Wherever a method is named below, the value is a machine-learned estimate of what it would give, not a calculation or measurement. Some random noise has been added.

For rutile-type MgF2(110) coated with In(101), with an amount of F equivalent to 3/4 ML at the boundary (remark: this method failed a lab check: a work of adhesion's change between two substrates), the work of separation (relaxed separated slabs minus the joined interface, per unit area, with the impurity on its preferred side) expected from surrogate r2SCAN+rVV10 is 0.9 J/m2.
Here the segregation energy (energy change on moving the dopant from inside the semiconductor to its most stable interface site) for F at an interstitial site sitting between the Mn5Ge3 film and the SiGe(110) surface (remark: an idealized interface) is given by surrogate r2SCAN as -1.6 eV.
Surrogate HSE06 defect-pair binding energy for Al at an interstitial site with one Ag atom in an interstitial position as its nearest neighbour in θ-Al2O3 (remark: all defects neutral): -1.1 eV.
Using surrogate HSE06, we find that the binding energy (cost of moving the two defects far apart, all species neutral) for the nearest-neighbour configuration of interstitial Hf and Cd at a site normally held by Ga in GaN (P63mc) is about 3.95 eV.
Applied to the TiN(001)/ε-TaN-type TaN(11-20) junction incorporating 3.8e14 H atoms per square centimetre (remark: not checked against measurements), surrogate r2SCAN gives the relaxed work of separation (impurity left on the energetically preferred surface) as 0.5 J/m².
System: a defect pair in CdTe (F-43m) with a single Pt interstitial next to the Sr-on-Cd substitution (remark: all defects neutral); functional: surrogate HSE06; pair binding energy: 0.6 eV.
The table lists the surrogate r2SCAN relaxed interfacial work of separation for the Ag(111)/tetragonal zirconia-type ZrO2(001) stack with a sheet density of 7.7e14 Al atoms per cm² between the layers (remark: not checked against measurements) as 1.1 J/m².
The entry for the B interstitial and one Mg atom in place of a host W atom on neighbouring sites in bulk 2H-WSe2 records the surrogate HSE06 binding energy (separated minus paired, all defects neutral) as 1.7 eV.
Property: neutral binding energy (referenced to the two isolated neutral defects, positive if pairing is favoured); system: Si with an interstitial S atom sitting right next to P on the Si sublattice; surrogate HSE06 value: about 0.53 eV.
The table lists the surrogate r2SCAN dopant segregation energy for one Ta atom in an interstitial position at the Si(001) face beneath a layer of Sc5Sn3 (remark: an idealized interface) as -2.2 eV.
For reference, the surrogate HSE06 stepwise interstitial binding energy for one S atom in an interstitial position held at a cluster of four N substituted next to a vacancy in silicon (remark: all defects neutral) is 1.3 eV.
The surrogate HSE06 value of the neutral complex binding energy for substitutional Br on the Si site in the first coordination shell of one Li atom in an interstitial position in Si is 0.8 eV.
The surrogate HSE06 functional places the interstitial binding energy (relative to the existing neutral cluster and a distant neutral interstitial, positive if bound) for an interstitial Li atom added to the dopant-decorated vacancy Sb2V in Si (Fd-3m) at about 1.2 eV.
Surrogate HSE06 predicts the binding energy (separated minus paired, all defects neutral) for a pair of adjacent defects in SiGe comprising the Ag interstitial and a single As atom replacing Si to be about 0.1 eV.
Entry for Fe(110)/HfC(001) (rock salt structure) with 2.7 atoms of Cl per square nanometre between film and substrate (remark: this method has passed no lab check, and failed one on pairs that react): surrogate r2SCAN+rVV10 work of separation after relaxation = 1.86 J/m².
The surrogate HSE06 functional places the pair dissociation energy (energy needed to split the neutral pair into isolated neutral defects) for the 1NN complex of Pt on the Ge sublattice with a single Ni atom replacing Ge in SiGe, ordered as zinc blende (the real alloy is random) at 0.2 eV.
